Approximate values from a learned model for possibly hypothetical materials (not simulated directly)

Compound  Space group  System  Theory  Remark  Result
DyTiRhAg  F-43m  -  ML-PBEsol  -  K_0 124 GPa
TcCCl7  #12  -  ML-r2SCAN+rVV10  -  hole effective mass 12.2 mₑ
Hf3FeNaO8  #8  -  ML-r2SCAN+U  -  hole effective mass 7.2 mₑ
ordered Mg0.5Zn0.5Al2O4  #227  -  ML-r²SCAN  -  static ε_r 8.6
Bi2O3 (bismuth(III) oxide)  #227  fluorine-on-oxygen substitution (F_O)  an ML model of the study of a defect (r2SCAN+rVV10, against HSE06's band edges)  further charges may be stable  defect formation enthalpy at mid-gap E_F under the growth conditions most favourable to the defect -0.28 eV
ZnSe (zinc(II) selenide)  #154  bromine-on-selenium substitution (Br_Se)  ML-HSE06  further charges may be stable  ε(+1/0) − E_v 2.18 eV
Cu3V2DyGe2C  #194  -  ML-r²SCAN  -  formation enthalpy -0.38 eV/atom
Sn3Zr2Te10  #43  -  ML-r2SCAN+rVV10  -  formation enthalpy -0.51 eV/atom
Na(110) on a S-terminated Ti2SC(0001) substrate  -  -  ML-r2SCAN+rVV10  this method failed a lab check  separation work 1.63 J/m2
crystalline AgIr–a-Al2O3 interface  -  -  ML-r²SCAN  a learned potential made the glass; this method failed a lab check  EWF 4.73 eV
In2Mg4AsPN8  #46  (110)-oriented surface, from the bulk band edges  ML-r²SCAN  -  ionization potential (IP) 4.56 eV
Au3Cu2  #12  (20-1)-oriented surface  ML-r²SCAN  -  surface energy 1.08 J/m2
β-Ga2O3/β-Al0.25Ga1.75O3 on β-Al0.75In0.5Ga0.75O3(010)  -  -  an ML model of a dielectric-dependent hybrid+SOC  this method failed a lab check  conduction-band offset (β-Al0.25Ga1.75O3 minus β-Ga2O3) 0.23 eV
fcc Au(111) grown on hexagonal GaN(10-10)  -  -  ML-r2SCAN+rVV10  this method failed a lab check  ideal work of separation (W_sep) 1.63 J/m2
amorphous P73In27 oxide  -  -  ML-r²SCAN  a learned potential made the glass  DC dielectric constant 6.58
bcc vanadium  -  Mg as a dilute alloying solute  ML-r²SCAN  -  solution energy referenced to the solute's elemental chemical potential 1.38 eV
bilayer LiSbO2  -  -  ML-r2SCAN+rVV10  this method failed a lab check  work of adhesion (W_ad) 0.275 J/m2
amorphous 50.5SnO2·25.8SiO2·20.6HfO2·3.1Al2O3  -  -  ML-r²SCAN  a learned potential made the glass  DC dielectric constant 11.8
Cu2MgSiSeS3  Cm  Mg and S on each other's sites, charge: 0  ML-r²SCAN  -  defect formation energy E_form of a closely spaced antisite pair 5.27 eV
AlTeBr  P21/c  (100) surface  ML-r2SCAN+rVV10  -  ionization potential (IP) 6.59 eV
CdCuGeAuS4  #1  -  ML-r²SCAN  -  static ε_r 10.8
amorphous 45.2TiO2·41.8HfO2·13Nb2O5  -  -  ML-r2SCAN+rVV10  a learned potential made the glass  energy of formation -3.34 eV/atom
BaSb2F12 homobilayer  -  -  ML-r2SCAN+rVV10  this method failed a lab check  work of adhesion (W_ad) 0.284 J/m2
monolayer ZrNCl on 1T-TaS2  -  -  ML-r2SCAN+rVV10  -  work of separation without relaxation 0.24 J/m2